A fitted model's guesses for materials that may not exist

Formula & Symmetry & Method & Remark & Result \\
\hline
In3Tl2LiF12 & R-3m & ML-r2SCAN & - & bulk modulus B_0 39 GPa \\
amorphous TaAsSe (atomic ratio Ta:As:Se = 44:6:50) & - & ML-r2SCAN with HSE06's shift & a learned potential made the glass; this method failed a lab check & predicted band gap energy by the Tauc method 2.2 eV \\